Surrogate-model predictions

Crystal, Space group, Case, Functional, Migration barrier [eV]
SiC, P63mc, "Ta migration by the vacancy mechanism, 4H, on Si's site, paired with a vacancy of Si, charge +2", surrogate r²SCAN, 5.3
zincblende CdTe, -, "palladium hopping between interstitial positions, doubly positive", estimated r²SCAN, 0.67